Approximate values from a learned model for materials that may not exist (not calculations)

According to ML-HSE06 hybrid DFT, tetragonal O6Pt2Ti (I-42d, No. 122) has a predicted least direct gap of 2.66 eV.

At the ML-HSE06 hybrid DFT level, tetragonal BaCaLiO5Sb (P4/nmm, No. 129) shows a predicted least direct gap of 4.12 eV.

According to ML-r2SCAN meta-GGA, Ba2(SeO4)F2 (C2/c) has a predicted least direct gap of 5.10 eV.

At the ML-r2SCAN meta-GGA level, hexagonal Ga2O4Ra (P6322, No. 182) shows a predicted least direct gap of 3.51 eV.

At the ML-rev-vdW-DF2 level, trigonal Mg2Se5Y2 (P-3m1, No. 164) shows a predicted least direct gap of 2.15 eV.

At the ML-r2SCAN+rVV10 level, monoclinic Br2ClHgNa (P21/m, No. 11) shows a predicted least direct gap of 2.62 eV.

According to ML-r2SCAN meta-GGA, monoclinic Hg16Mg7O32PdZr8 (P2/m, No. 10) has a predicted least direct gap of 1.21 eV.

According to ML-HSE06 hybrid DFT, triclinic AgGe2InO9Sc2 (P1, No. 1) has a predicted least direct gap of 3.59 eV.

At the ML-r2SCAN+rVV10 level, monoclinic CoH10N2O6S12 (C2/c, No. 15) shows a predicted least direct gap of 1.81 eV.

At the ML-r2SCAN+rVV10 level, triclinic Ge2PbS6Sb2 (P-1, No. 2) shows a predicted least direct gap of 1.59 eV.

According to ML-HSE06 hybrid DFT, triclinic Mg3O17P5Sc (P-1, No. 2) has a predicted least direct gap of 6.96 eV.

At the ML-r2SCAN meta-GGA level, P(AsO3)(O2) (Cc) shows a predicted least direct gap of 3.68 eV.

According to ML-r2SCAN meta-GGA, hexagonal Ca2Ga6O13Zr (P63, No. 173) has a predicted least direct gap of 3.89 eV.

At the ML-HSE06 hybrid DFT level, monoclinic AlBaNaO3 (Cc, No. 9) shows a predicted least direct gap of 5.28 eV.

According to ML-HSE06 hybrid DFT, RbNa3PO3N (C2/m) has a predicted least direct gap of 4.28 eV.

According to ML-r2SCAN+rVV10, triclinic C6H14N4O6Er (P-1, No. 2) (remark: 4f levels left out) has a predicted least direct gap of 4.40 eV.

At the ML-HSE06 hybrid DFT level, orthorhombic O2Y (Pna21, No. 33) shows a predicted least direct gap of 5.93 eV.

According to ML-r2SCAN+rVV10, tetragonal N2RbV (I-42d, No. 122) has a predicted least direct gap of 1.24 eV.

According to ML-HSE06 hybrid DFT, triclinic As3O20PV4 (P1, No. 1) has a predicted least direct gap of 2.88 eV.

At the ML-r2SCAN+rVV10 level, monoclinic Br2Cl4K2Zr (C2/m, No. 12) shows a predicted least direct gap of 3.61 eV.

According to ML-r2SCAN meta-GGA, monoclinic Ge5NpO6 (C2/m, No. 12) has a predicted least direct gap of 0.86 eV.

According to ML-r2SCAN meta-GGA, monoclinic Cd2K2O4Sr (C2/m, No. 12) has a predicted least direct gap of 1.79 eV.

At the ML-HSE06 hybrid DFT level, monoclinic C13H13ClN2O2 (P21, No. 4) shows a predicted least direct gap of 4.13 eV.

At the ML-r2SCAN meta-GGA level, orthorhombic Er2N4Zr (Cmcm, No. 63) (remark: 4f levels left out) shows a predicted least direct gap of 0.71 eV.

According to ML-GW (G₀W₀@r2SCAN), hexagonal AlO4Ta (P-6, No. 174) has a predicted least direct gap of 6.30 eV.

According to ML-HSE06 hybrid DFT, orthorhombic AuCoO4Rb2 (Amm2, No. 38) has a predicted least direct gap of 3.67 eV.

At the ML-HSE06 hybrid DFT level, orthorhombic CeNi3O11ThZr2 (Cmc21, No. 36) shows a predicted least direct gap of 2.95 eV.

At the ML-HSE06 hybrid DFT level, triclinic C8H10Cl3AsTi (P-1, No. 2) shows a predicted least direct gap of 3.11 eV.

According to ML-HSE06 hybrid DFT, tetragonal LiO4Pt2Y (P42/mmc, No. 131) has a predicted least direct gap of 2.03 eV.

At the ML-HSE06 hybrid DFT level, Sr2BiAlSe5 (Cmc21) shows a predicted least direct gap of 2.46 eV.

At the ML-r2SCAN+rVV10 level, triclinic C13H19NO2 (P-1, No. 2) shows a predicted least direct gap of 3.76 eV.

At the ML-r2SCAN meta-GGA level, triclinic AgAlO8Si3 (P-1, No. 2) shows a predicted least direct gap of 3.56 eV.